Surrogate-model predictions

Task: estimate the ML-HSE result for a pair made of the vanadium interstitial and a substitutional Ga impurity in diamond cubic silicon.
Answer: Eb for Fermi level at the conduction band minimum (positive means attraction) 0.5 eV